LiScAl6Cr2O14 [P-1] by ML-r²SCAN and HSE06 -> static dielectric constant 11